Properties predicted by machine learning for real and hypothetical materials

At the ML-r2SCAN+rVV10 level, Sb(0001) on top of rock salt-structured VC(001) (remark: this method failed a lab check) shows a reversible work per unit area to separate the interface into two free surfaces of 0.61 J/m². According to ML-r2SCAN+rVV10, Mo(110) on top of Sr-terminated cubic perovskite-structured SrVO3(001) (remark: this method failed a lab check) has a reversible work per unit area to separate the interface into two free surfaces of 1.26 J/m². At the ML-r2SCAN+rVV10 level, Os(0001) on ZnO(11−20) (wurtzite structure) (remark: this method failed a lab check) shows a reversible work per unit area to separate the interface into two free surfaces of 1.80 J/m². At the ML-r2SCAN+rVV10 level, Cu(111) on top of FeB-structured TiB(101) (remark: this method failed a lab check) shows a reversible work per unit area to separate the interface into two free surfaces of 3.45 J/m². At the ML-r2SCAN+rVV10 level, CuPd(110) on V2O5(001) (shcherbinaite structure) (remark: this method failed a lab check) shows a reversible work per unit area to separate the interface into two free surfaces of 0.88 J/m². At the ML-r2SCAN+rVV10 level, Pd(111) on TeO2(101) (paratellurite structure) (remark: this method failed a lab check) shows a reversible work per unit area to separate the interface into two free surfaces of 0.98 J/m². At the ML-r2SCAN+rVV10 level, Cu(111) on top of Mo-terminated tungsten carbide-structured MoC(0001) (remark: this method failed a lab check) shows a reversible work per unit area to separate the interface into two free surfaces of 3.99 J/m². At the ML-r2SCAN+rVV10 level, Sn(100) on NaF(001) (rock salt structure) (remark: this method failed a lab check) shows a reversible work per unit area to separate the interface into two free surfaces of 0.25 J/m². According to ML-r2SCAN+rVV10, Rh(111) on top of Ti-terminated 211 MAX-structured Ti2AlN(0001) (remark: this method failed a lab check) has a reversible work per unit area to separate the interface into two free surfaces of 6.41 J/m². According to ML-r2SCAN+rVV10, Cu(111) on top of antifluorite-structured Na2O(111) (remark: this method failed a lab check) has a reversible work per unit area to separate the interface into two free surfaces of 0.55 J/m². At the ML-r2SCAN+rVV10 level, Ni(111) on top of rock salt-structured KCl(110) (remark: this method failed a lab check) shows a reversible work per unit area to separate the interface into two free surfaces of 0.53 J/m². According to ML-r2SCAN+rVV10, Sc(0001) on Ta-ended TaN(10−12) (tungsten carbide structure) (remark: this method failed a lab check) has a reversible work per unit area to separate the interface into two free surfaces of 3.72 J/m². According to ML-r2SCAN+rVV10, Ir(001) on top of rock salt-structured NbN(110) (remark: this method failed a lab check) has a reversible work per unit area to separate the interface into two free surfaces of 4.62 J/m². According to ML-r2SCAN+rVV10, Rh(001) on top of zircon-structured YVO4(100) (remark: this method failed a lab check) has a reversible work per unit area to separate the interface into two free surfaces of 1.17 J/m². At the ML-r2SCAN+rVV10 level, Pb(001) on top of spinel-structured ZnAl2O4(001) (remark: this method failed a lab check) shows a reversible work per unit area to separate the interface into two free surfaces of 0.41 J/m². At the ML-r2SCAN+rVV10 level, Co(0001) on top of Hf-terminated orthorhombic perovskite-structured SrHfO3(010) (remark: this method failed a lab check) shows a reversible work per unit area to separate the interface into two free surfaces of 1.47 J/m².